Surrogate-model predictions

According to surrogate r2SCAN, Ga migration by the interstitial mechanism in BeO (space group P63mc) (wurtzite, charge +3) has a migration enthalpy of 1.46 eV.
At the ML-estimated r2SCAN level, C_O with a neighbouring V_O, q = -2 in GeO2 (space group P42/mnm) (rutile) shows a migration barrier of 3.62 eV.